Predictions of a model fitted to DFT for known or invented materials (not simulated directly).

| crystal | space group | functional | Im ε_inter at ħω = 0.5 eV |
|---|---|---|---|
| ZrZnPdIn | F-43m | ML-r2SCAN | 2.03 |
| Lu6SiGe2O3 | C2/m | ML-r2SCAN | 16.3 |
| Ba2ScPt4Sn3 | P-4m2 | ML-r2SCAN | 65 |
| EuRhIn4 | Cmcm | ML-r2SCAN | 91 |